Estimated by a model fitted to DFT

According to ML-estimated DFT-HSE06, N_O-N_i in monoclinic HfO2 (remark: shallow levels aren't counted) has a (+2/+1) defect level below the bottom of the conduction band of 3.58 eV. At the ML-DFT-HSE06 level, K_Al-Zr_Al in alpha-Al2O3 (space group R-3c) shows a binding energy of the complex (neutral pair from neutral constituents, energy released on pairing) of 5.49 eV. At the ML-predicted DFT-HSE06 level, a pair made of Ge on a lattice site and an interstitial vanadium atom in Si shows a binding energy of the complex ((Ge_Si–vanadium_i)[+1] from Ge_Si[0] + vanadium_i[+1], energy released on pairing) of 0.06 eV. At the ML-DFT-HSE06 level, Al_B-Mo_B in c-BN (remark: shallow levels aren't counted) shows a (0/−1) defect level above the top of the valence band of 4.92 eV. According to surrogate DFT-HSE06, Li_i-Na_i in diamond (C) has a binding energy of the complex (n-type limit, EF = Ec, energy released on pairing) of 2.72 eV. According to surrogate DFT-HSE06, Hf_Si-Mg_Zr in zircon (ZrSiO4) has a binding energy of the complex ((Hf_Si–Mg_Zr)[−1] from Hf_Si[0] + Mg_Zr[−1], energy released on pairing) of 0.39 eV. At the ML-estimated DFT-HSE06 level, As migration by the interstitial mechanism in LiTaO3 (space group R3c) (rhombohedral, charge +5) shows a migration barrier of 3 eV. According to estimated DFT-HSE06, Co_i-N_i in 4H-SiC (space group P6_3mc) (remark: shallow levels aren't counted) has a (+1/0) defect level above the top of the valence band of 1.51 eV. According to ML-predicted DFT-HSE06, Mn_Ga-Si_In in CuAu-I ordered In0.5Ga0.5As (chemically ordered alloy) has a binding energy of the complex (EF = Ev + Eg/2, energy released on pairing) of 0.32 eV. According to estimated DFT-HSE06, Sb_Al-V_N in AlN has a binding energy of the complex (EF = Ev + Eg/2, energy released on pairing) of 0.7 eV. At the ML-predicted DFT-HSE06 level, C_Zr-H_i in m-ZrO2 shows a binding energy of the complex (neutral pair from neutral constituents, energy released on pairing) of 2.3 eV. According to ML-DFT-HSE06, Se on As's site next to interstitial N in zinc-blende GaAs (space group F-43m) has a binding energy of the complex (EF = Ev + Eg/2, energy released on pairing) of 0.66 eV. At the ML-estimated DFT-HSE06 level, Li_Zn-O_i in zinc-blende ZnS shows a binding energy of the complex ((Li_Zn–O_i)[0] from Li_Zn[−1] + O_i[+1], energy released on pairing) of 1.07 eV. According to ML-estimated DFT-HSE06, interstitial Li next to interstitial N in β-Ga2O3 (space group C2/m) (remark: shallow levels aren't counted) has a (+1/0) defect level above the top of the valence band of 2.12 eV. At the ML-predicted DFT-HSE06 level, Al_Zn-S_O in ZnO shows a binding energy of the complex ((Al_Zn–S_O)[+1] from Al_Zn[+1] + S_O[0], energy released on pairing) of -0.33 eV. According to estimated DFT-HSE06, Mn_Ga-Fe_i in GaN has a binding energy of the complex ((Mn_Ga–Fe_i)[0] from Mn_Ga[−1] + Fe_i[+1], energy released on pairing) of 1.26 eV. At the ML-estimated DFT-HSE06 level, Zn interstitial migration in β-Si3N4 (space group P6_3/m) (q=0) shows a migration barrier of 0.15 eV. According to ML-estimated DFT-r2SCAN, vanadium interstitial migration in α-quartz GeO2 (space group P3_121) (q=+1) has a migration barrier of 1.03 eV. At the estimated DFT-HSE06 level, V_N-mediated Cl_N diffusion in orthorhombic Si2N2O (space group Cmc2_1) (q=+3) shows a migration barrier of 4.76 eV. According to surrogate DFT-HSE06, Hf_Be-I_O in α-BeO (remark: shallow levels aren't counted) has a (+3/+1) defect level above the top of the valence band of 5.48 eV. At the surrogate DFT-HSE06 level, V_Si-F_i in low quartz (SiO2) shows a binding energy of the complex (EF = Ev + Eg/2, energy released on pairing) of 1.7 eV. At the surrogate DFT-r2SCAN level, O interstitial migration in bulk 2H-MoS2 (space group P6_3/mmc) (q=-2) shows a migration barrier of 1.54 eV. According to ML-estimated DFT-HSE06, Mo_In-O_P in InP has a binding energy of the complex ((Mo_In–O_P)[0] from Mo_In[0] + O_P[0], energy released on pairing) of 0.99 eV. According to ML-predicted DFT-r2SCAN, Bi interstitial migration in tetragonal SnO (space group P4/nmm) (q=+3) has a migration barrier of 1.05 eV. According to ML-predicted DFT-HSE06, C_In-Li_In in cubic In2O3 has a binding energy of the complex (EF = Ev + Eg/2, energy released on pairing) of 1.4 eV. At the ML-predicted DFT-HSE06 level, I on O's site next to interstitial K in MgO (space group Fm-3m) shows a binding energy of the complex ((I_O–K_i)[0] from I_O[−1] + K_i[+1], energy released on pairing) of 0.74 eV. At the ML-DFT-HSE06 level, Li_Cd-W_Cd in CdTe shows a binding energy of the complex ((Li_Cd–W_Cd)[+1] from Li_Cd[−1] + W_Cd[+2], energy released on pairing) of 0.57 eV. According to ML-DFT-HSE06, V_Hf-Li_i in ordered Hf0.5Zr0.5O2 (space group Pc) (chemically ordered alloy) has a binding energy of the complex ((V_Hf–Li_i)[+1] from V_Hf[0] + Li_i[+1], energy released on pairing) of 1.74 eV. At the surrogate DFT-HSE06 level, Be on Zn's site next to Mg on Zn's site in zinc-blende ZnSe (space group F-43m) shows a binding energy of the complex (neutral pair from neutral constituents, energy released on pairing) of 0.08 eV.